Estimated by a model fitted to DFT

crystal & method & remark & result \\
\hline
InTaO$_4$($\bar{1}$11) (wolframite structure)/Cu(001) interface & estimated r2SCAN+rVV10 & this method failed a lab check: a work of adhesion's change between two substrates & interfacial cleavage energy 1.24 J m-2 \\
P21/m HfS3(001) on Fd-3m Ge(110) & estimated r2SCAN+rVV10 & - & work of separation (WoS) 0.48 J m-2 \\
cubic CoAl(110) grown on hexagonal close-packed Os(10$\bar{1}$1) & estimated r2SCAN+rVV10 & - & work of separation (WoS) 5.17 J m-2 \\
trigonal TiTe$_2$(0001) grown on cubic ZnSe$_2$(100) & estimated r2SCAN+rVV10 & this method failed a lab check: work of separation & work of separation (WoS) 0.28 J m-2 \\
tetragonal AgGaS$_2$(101) grown on cubic CdS(110) & estimated r2SCAN+rVV10 & - & work of separation (WoS) 0.8 J m-2 \\
hexagonal YSi$_2$(11$\bar{2}$0) grown on tetragonal Ba$_2$HfS$_4$(110) & estimated r2SCAN+rVV10 & this method failed a lab check: work of separation & work of separation (WoS) 0.66 J m-2 \\
trigonal CuScS$_2$(11$\bar{2}$0) grown on A-Nd$_2$O$_3$(0001) & estimated r2SCAN+rVV10 & - & work of separation (WoS) 1.13 J m-2 \\
body-centered cubic W(100) grown on cubic Mg$_2$Ge(111) & estimated r2SCAN+rVV10 & this method failed a lab check: work of separation & work of separation (WoS) 2.47 J m-2 \\